Cs3Sc5In10S24 (space group Pbca)
functional: ML-r²SCAN
formation energy: -1.31 eV per atom